Estimates for ideal, clean interfaces

At the surrogate r2SCAN+rVV10 level, Fm-3m Al(100) on Pm-3m ZrRh3(111) shows a work of separation of 4.41 J m-2.
At the surrogate r2SCAN+rVV10 level, P63/mmc Mg(10-11) on R-3c Ti2O3(11-20) shows a work of separation of 1.46 J m-2.
At the surrogate r2SCAN+rVV10 level, the hexagonal NbGe<sub>2</sub> (10-10)/tetragonal W<sub>5</sub>Si<sub>3</sub> (110) interface shows a work of separation of 3.5 J m-2.
At the surrogate r2SCAN+rVV10 level, the orthorhombic Ag<sub>2</sub>SO<sub>4</sub> (111)/cubic RuSi (110) interface shows a work of separation of 1.58 J m-2.
At the surrogate r2SCAN+rVV10 level, the rhombohedral MgTiO<sub>3</sub> (0001)/orthorhombic SrCaSn (001) interface shows a work of separation of 1.72 J m-2.
At the surrogate r2SCAN+rVV10 level, the orthorhombic SrCO<sub>3</sub> (100)/hexagonal K<sub>3</sub>As (0001) interface shows a work of separation of 0.46 J m-2.
At the surrogate r2SCAN+rVV10 level, P4/mbm Nb3Si2(110) on R-3m Ti5Al2C3(0001) shows a work of separation of 4.13 J m-2.
According to surrogate r2SCAN+rVV10, Pm-3m PaIr3(100) on P42/mnm GeO2(100) (remark: this method failed a lab check: work of separation) has a work of separation of 2.35 J m-2.
At the surrogate r2SCAN+rVV10 level, the cubic Cs<sub>2</sub>PbCl<sub>6</sub> (100)/orthorhombic GeAsSe (001) interface shows a work of separation of 0.14 J m-2.
According to surrogate r2SCAN+rVV10, Pnma PdSi(011) on Pmmn Cu3Sn(100) has a work of separation of 2.23 J m-2.
According to surrogate r2SCAN+rVV10, P63/mcm Zr5Si3(10-10) on Cmcm HfSi2(021) has a work of separation of 3.36 J m-2.
According to surrogate r2SCAN+rVV10, the cubic NbN (100)/tetragonal NaMgAs (001) interface (remark: this method failed a lab check: work of separation) has a work of separation of 0.54 J m-2.
According to surrogate r2SCAN+rVV10, C2/m NbSb2(20-1) on Fm-3m Rb2SnCl6(100) (remark: this method failed a lab check: work of separation) has a work of separation of 0.22 J m-2.
According to surrogate r2SCAN+rVV10, the tetragonal Gd<sub>2</sub>BiO<sub>2</sub> (103)/cubic TaC (100) interface has a work of separation of 1.48 J m-2.
According to surrogate r2SCAN+rVV10, the tetragonal Co<sub>2</sub>B (101)/cubic ScNi<sub>2</sub> (100) interface has a work of separation of 4.12 J m-2.
According to surrogate r2SCAN+rVV10, I41/amd Mo2N(100) on Fm-3m Pd(100) has a work of separation of 3.79 J m-2.
At the surrogate r2SCAN+rVV10 level, the tetragonal Sn (101)/orthorhombic BaAg<sub>2</sub> (011) interface shows a work of separation of 1.16 J m-2.
At the surrogate r2SCAN+rVV10 level, the cubic ZrRh<sub>3</sub> (111)/trigonal BaMg<sub>2</sub>Sb<sub>2</sub> (10-11) interface (remark: this method failed a lab check: work of separation) shows a work of separation of 1.91 J m-2.
At the surrogate r2SCAN+rVV10 level, the cubic Al (100)/SiO<sub>2</sub> (100) [I-42d] interface (remark: this method failed a lab check: work of separation) shows a work of separation of 1.86 J m-2.
According to surrogate r2SCAN+rVV10, the cubic Cu (110)/rhombohedral Pt<sub>2</sub>Te<sub>3</sub> (0001) interface has a work of separation of 1.4 J m-2.
According to surrogate r2SCAN+rVV10, Mg (0001) in contact with WSi<sub>2</sub> (001) (remark: this method has passed no lab check, and failed one on pairs that react) has a work of separation of 2.12 J m-2.
At the surrogate r2SCAN+rVV10 level, Pbcn V2C(010) on Pm-3m TmAu(111) shows a work of separation of 3.2 J m-2.
According to surrogate r2SCAN+rVV10, the orthorhombic NiGe (101)/cubic LaMg (110) interface has a work of separation of 2.71 J m-2.
At the surrogate r2SCAN+rVV10 level, Im-3m Cr(110) on P63/mmc Dy(10-10) shows a work of separation of 2.86 J m-2.